ML estimates for real and hypothetical materials (not first-principles results):

According to ML-HSE06 + SOC, In0.875Al0.125P/In0.4375Al0.5625As0.5P0.5 on InAs(001) (remark: this method failed a lab check) has a CBM of In0.4375Al0.5625As0.5P0.5 relative to In0.875Al0.125P of 0.25 eV.
According to ML-HSE06 + SOC, In0.4375Ga0.5625Sb/InP on GaSb(110) (remark: this method failed a lab check) has a CBM of InP relative to In0.4375Ga0.5625Sb of -0.58 eV.
According to ML-HSE06 + SOC, ZnSe0.75Te0.25/Ge on Ge(001) (remark: this method failed a lab check) has a CBM of Ge relative to ZnSe0.75Te0.25 of -0.13 eV.
At the ML-HSE06 + SOC level, ZnSe0.4375Te0.5625/Ge0.875Sn0.125 on CdSe(001) (remark: this method failed a lab check) shows a CBM of Ge0.875Sn0.125 relative to ZnSe0.4375Te0.5625 of -0.89 eV.
According to ML-HSE06 + SOC, the InAsP (P fraction 0.375)–Al0.8125Ga0.1875As0.625Sb0.375 heterointerface grown on In0.5Al0.5As(001) (remark: this method failed a lab check) has a CBM of Al0.8125Ga0.1875As0.625Sb0.375 relative to InAs0.625P0.375 of 0.91 eV.
According to ML-HSE06 + SOC, the germanium–AlGaP (Al fraction 0.25) heterointerface grown on GaAs0.6875P0.3125(001) (remark: this method failed a lab check) has a CBM of Al0.25Ga0.75P relative to Ge of -0.12 eV.
At the ML-HSE06 + SOC level, Al0.75Ga0.25Sb/InAs on InAs(110) (remark: this method failed a lab check) shows a CBM of InAs relative to Al0.75Ga0.25Sb of -1.33 eV.
At the ML-HSE06 + SOC level, CdS0.875Se0.125/In0.625Al0.375As on InP(001) (remark: this method failed a lab check) shows a CBM of In0.625Al0.375As relative to CdS0.875Se0.125 of 0.34 eV.